a-Al$_{0.49}$Y$_{0.35}$Bi$_{0.16}$O$_{1.5}$ was studied in ML-r2SCAN+rVV10 (remark: a learned potential made the glass), where its formation energy per atom equals -3.2 eV atom⁻¹.
Within ML-r2SCAN with HSE06 band edges, Fe/AlN(000-1) (remark: this method failed a lab check) is found to have a Schottky barrier to the conduction band of 2.7 eV.
Within ML-r2SCAN, the (001) face of ScTa(VO$_4$)$_2$(SO$_4$) (Cc) is found to have a surface formation energy of 0.6 J/m^2.
Within ML-HSE06, Tb on Sr's site in Sr6Rh2Sc4O15 (C2) (remark: further charges may be stable; 4f levels left out) is found to have a transition level ε(0/−1) measured from the VBM of 3.0 eV.
cubic LaRu$_2$(111) on top of zircon-type YVO$_4$(110) was studied in ML-r2SCAN+rVV10 (remark: this method failed a lab check), where its interface separation energy equals 1.5 J/m^2.
YScIn$_8$Cu$_6$ (P-3) was studied in ML-r2SCAN, where its bulk modulus equals 81 GPa.
a-SiO$_2$/(Zr,La)O$_x$/a-HfO$_2$ (Zr:La = 75:25 in the interlayer) was studied in ML-r2SCAN (remark: a learned potential made the glass; this method failed a lab check; the HfO2 is largely crystalline), where its V$_t$ shift equals -0.26 V.
Within an ML model of the study of adsorption in HSE06+D4 (starting from r2SCAN's structures), a (110)-oriented C$_{24}$H$_8$ surface (Cmc2$_1$) is found to have an energy change on sulfur adsorption using the HSE06 hybrid functional with Grimme's D4 dispersion of 0.1 eV.
a-La$_{0.62}$Ta$_{0.38}$O$_{1.88}$ was studied in ML-r2SCAN (remark: a learned potential made the glass), where its formation energy per atom equals -3.3 eV atom⁻¹.
Within ML-r2SCAN, Ru$_7$Mn$_2$ (P-3m1) is found to have a bulk modulus of 246 GPa.
Ti$_4$InN (P6$_3$/mmc) was studied in ML-r2SCAN, where its electrical resistivity at 300 K equals 66 μΩ cm.
Within ML-r2SCAN, Ag$_4$Ti$_3$S$_8$ (C2/c) is found to have an electronic dielectric constant of 13.
Within ML-r2SCAN with HSE06 band edges, the point defect Te$_{As}$ in AlAs (F-43m) (optimal growth conditions for forming the defect) (remark: further charges may be stable) is found to have a ΔH$_f$ (E$_F$ = E$_{VBM}$ + E$_g$/2) of 0.2 eV.
ordered Ba$_{0.875}$Sr$_{0.125}$O (Pnnm) was studied in ML-r2SCAN, quasi-harmonic to first order, where its mean linear thermal expansion coefficient at 300 K from r2SCAN equals 15 ×10⁻⁶ K⁻¹.
a (2-11)-oriented Fe$_2$B$_2$O$_5$ surface (P-1) (from the bulk band edges) was studied in ML-r2SCAN, where its VBM depth below vacuum equals 4.7 eV.
Within ML-r2SCAN+rVV10, Re(0001) on LaPO4(010) (monazite structure) (remark: this method failed a lab check) is found to have a work of interfacial separation per unit area of 0.8 J/m^2.
KLiPuBr$_6$ (P-31c) was studied in ML-r2SCAN+rVV10, where its effective mass (holes) equals 9 m0.
crystalline CdRu on amorphous Al2O3 was studied in ML-r2SCAN (remark: a learned potential made the glass; this method failed a lab check), where its effective work function of the metal on the dielectric equals 4.4 eV.
Pu$_2$Nb$_2$Bi$_3$SbRh$_4$ (Cm) (at T = 300 K) was studied in ML-r2SCAN, where its lattice thermal conductivity without isotope scattering equals 5 W/(m K).
Within ML-r2SCAN, Cs3UZn3IrO10 (P-1) is found to have a G-modulus of 21 GPa.
Within ML-r2SCAN, the Sn$_3$Ir/a-HfO$_2$ interface (remark: a learned potential made the glass) is found to have an unrelaxed W$_{ad}$ of 0.4 J/m^2.
Within ML-r2SCAN, C and La on each other's sites in La2FeC2 (Pnma) (charge: 0) is found to have an antisite pair formation energy (nearby sites) of 6.7 eV.
a-Si$_{0.77}$Al$_{0.18}$B$_{0.05}$O$_{1.885}$ was studied in ML-r2SCAN (remark: a learned potential made the glass), where its static k value equals 4.2.
amorphous Si63La20Al17 oxynitride with 12% N was studied in ML-r2SCAN (remark: a learned potential made the glass), where its predicted bandgap energy with band tails included equals 3.7 eV.